The numbers that follow are not calculations or measurements: all are machine-learned estimates of what the specified method would give. Some random noise has been added.

The ML-estimated DFT (r2SCAN) data give the relaxed separation work for the Au(001)/VB(111) (CrB structure) interface with S at 1 monolayer coverage (remark: not checked against measurements) as 0.2 J/m2.
Our ML-estimated r2SCAN+rVV10 estimate of the relaxed work of separation (impurity left on the energetically preferred surface) for Au(001) on Nb₂C(01-12) (anti-CdI2 structure) with B impurities at 3.5e14 cm⁻² trapped beneath the film (remark: this method has passed no lab check, and failed one on pairs that react) is about 3.4 J/m2.
The ML-estimated r2SCAN+rVV10 data give the relaxed separation work (lower of the values for leaving the impurity on the film or on the substrate) for CaF₂(111) (fluorite structure) covered first with 6.9 atoms/nm² of S and then with Cr(110) (remark: this method failed a lab check: a work of adhesion's change between two substrates) as 0.5 J/m2.
Q: What is the ML-estimated DFT (r2SCAN) interfacial work of separation for TaN-terminated TaN(10-11) (tungsten carbide structure) covered first with B at 5.7 atoms per nm² and then with K(110) (remark: not checked against measurements)? A: 1.12 J/m2.
Within ML-estimated DFT (r2SCAN), the work of separation (relaxed separated slabs minus the joined interface, per unit area, with the impurity on its preferred side) for the Cr(110)/N-terminated Ti₃AlN(001) (antiperovskite structure) stack with 7.9 H atoms per square nanometre between the layers (remark: not checked against measurements) comes to 2.9 J/m2.
ML-estimated r2SCAN+rVV10 puts the work of separation after relaxation for NiSi₂(110) (fluorite structure) covered first with C at 1.38 monolayer coverage and then with Ga(010) (remark: this method has passed no lab check, and failed one on pairs that react) at 1.25 J/m2.
Here the separation energy per unit area (after relaxation, impurity kept on the side that minimizes the energy) for Cu(111) on MgF₂(100) (rutile structure) with B impurities at 9.5e14 cm⁻² between them (remark: this method failed a lab check: a work of adhesion's change between two substrates) is given by ML-estimated r2SCAN+rVV10 as 0.4 J/m2.
The predicted work of adhesion (energy per area to part the interface into relaxed surfaces, leaving the impurity where the energy is lower) for Sr(111) on W₂B(101) (CuAl2 structure) with O at 11.5 atoms per nm² between them (remark: this method has passed no lab check, and failed one on pairs that react), using ML-estimated r2SCAN+rVV10, is about 2.68 J/m2.
For a system consisting of the Cu(111)-on-NaTaO₃(010) (orthorhombic perovskite structure) interface carrying 11.1 atoms of H per square nanometre (remark: this method failed a lab check: a work of adhesion's change between two substrates), the ML-estimated r2SCAN+rVV10 interfacial work of separation is about 0.5 J/m2.
With ML-estimated r2SCAN+rVV10, the relaxed adhesion energy (work per area to split the interface, minimized over which surface keeps the impurity) for the Cr(110)/VC(110) (rock salt structure) boundary decorated with 4.1e14 Zr atoms per square centimetre (remark: this method has passed no lab check, and failed one on pairs that react) is 3.19 J/m2.
